{"compound": "Sb(0001) bonded to LiTaO3(10−10) (lithium niobate type)", "method": "ML-r2SCAN+rVV10 with HSE06 band edges", "Schottky barrier Φ_n [eV]": 1.78}